Values estimated by a neural network for materials that may not exist (not simulated directly):

| formula | theory | remark | refractive index at 633 nm |
|---|---|---|---|
| amorphous AlSrSiON (32.6 at.% Al, 7.7 at.% Sr, 5 at.% Si, 31.2 at.% O and 23.5 at.% N) | ML-r2SCAN with HSE06's shift | a learned potential made the glass; this method failed a lab check | 1.851 |
| amorphous Si51Al49 oxynitride with 56% N | ML-r2SCAN with HSE06's shift | a learned potential made the glass; this method failed a lab check | 1.866 |
| amorphous GaZrON (35.8 at.% Ga, 4 at.% Zr, 57.2 at.% O and 3 at.% N) | ML-r2SCAN with HSE06's shift | a learned potential made the glass; this method failed a lab check | 1.944 |
| amorphous aluminum silicon zinc oxide (Si/(Al+Si+Zn) = 0.23, Zn/(Al+Si+Zn) = 0.1) | ML-r2SCAN with HSE06's shift | a learned potential made the glass; this method failed a lab check | 1.646 |
| amorphous Al79Ti21 oxide | ML-r2SCAN with HSE06's shift | a learned potential made the glass; this method failed a lab check | 1.849 |
| amorphous silicon aluminum hafnium scandium oxide (Al/(Si+Al+Hf+Sc) = 0.21, Hf/(Si+Al+Hf+Sc) = 0.12, Sc/(Si+Al+Hf+Sc) = 0.06) | ML-r2SCAN with HSE06's shift | a learned potential made the glass; this method failed a lab check | 1.596 |
| amorphous SiMgON (33.6 at.% Si, 4.6 at.% Mg, 42.1 at.% O and 19.8 at.% N) | ML-r2SCAN with HSE06's shift | a learned potential made the glass; this method failed a lab check | 1.676 |
| amorphous SiAlON (36.2 at.% Si, 4.9 at.% Al, 17.1 at.% O and 41.8 at.% N) | ML-r2SCAN with HSE06's shift | a learned potential made the glass; this method failed a lab check | 1.902 |
| amorphous silicon niobium oxide (Nb/(Si+Nb) = 0.18) | ML-r2SCAN with HSE06's shift | a learned potential made the glass; this method failed a lab check | 1.572 |
| amorphous Si50Nb33Ti17 oxide | ML-r2SCAN with HSE06's shift | a learned potential made the glass; this method failed a lab check | 1.806 |
| amorphous Y52Si29B19 oxynitride with 35% N | ML-r2SCAN with HSE06's shift | a learned potential made the glass; this method failed a lab check | 1.968 |
| amorphous lanthanum tantalum magnesium hafnium oxide (Ta/(La+Ta+Mg+Hf) = 0.19, Mg/(La+Ta+Mg+Hf) = 0.09, Hf/(La+Ta+Mg+Hf) = 0.08) | ML-r2SCAN with HSE06's shift | a learned potential made the glass; this method failed a lab check | 2.062 |